Compound & Symmetry & Functional & Formation enthalpy [eV per atom] \\
\hline
Y-Pb compound Y₇Pb₁₀ & R-3m & ML-r²SCAN & -0.55 \\
Ru-Sn compound RuSn₂ & Fddd & ML-HSE06 & -0.11 \\
Mg-Au compound MgAu₃ & R-3m & ML-r²SCAN & -0.35 \\
Ba₃Sr₃V₂O₁₀ (barium strontium vanadium oxide) & R-3m & ML-r²SCAN+U & -3.00 \\
YbAgY2 & Pnma & ML-r²SCAN & -0.17 \\
BaAgScS₃ (barium silver scandium sulfide) & Cmcm & ML-r²SCAN & -1.78 \\
Cr-Pt-Cu compound CrPt₆Cu & Fm-3m & ML-r²SCAN & -0.22 \\
Ti-Ir-Cu compound Ti₄Ir₅Cu & P4/mmm & ML-GGA-PBEsol & -0.74 \\